Estimated by a model fitted to DFT

Q: What does ML-estimated r²SCAN+rVV10 give for P63/mmc V2AlC(0001) on Pnnm Pd2B(010)?
A: The interfacial work of separation is 4.03 J m-2.

Task: estimate the ML-estimated r²SCAN+rVV10 result for Mo$_2$GaC (10-12) (P6$_3$/mmc) on a CaSO$_4$ (001) (Cmcm) substrate (remark: this method failed a lab check: work of separation).
Answer: interfacial work of separation 0.61 J m-2

Q: What does ML-estimated r²SCAN+rVV10 give for SnF$_3$ (100) (Fm-3m) on a Te$_2$O$_5$ (001) (P2$_1$) substrate?
A: The interfacial work of separation is 0.5 J m-2.

Task: estimate the ML-estimated r²SCAN+rVV10 result for P6/mmm LaZn5(11-21) on Pm-3m NiAl(110).
Answer: interfacial work of separation 2.41 J m-2